A fitted model's guesses for real and hypothetical materials (not first-principles results):

Pd2Au5Hg2Bi4Te2 in R-3m, (02-21) surface / ML-RPBE / ΔE_OH* (RPBE): 0.5 eV
amorphous Ti48Al31As21 oxide / ML-DFT (r2SCAN) (remark: a learned potential made the glass) / estimated electronic band gap taking tail states into account: 2.9 eV
CrVSe2Cl2 in Pmm2 / ML-r2SCAN+rVV10 / estimated electronic band gap: 0.0 eV
ErBiO3 in R3c / ML-hybrid DFT (HSE06) (remark: 4f levels left out) / estimated electronic band gap: 4.4 eV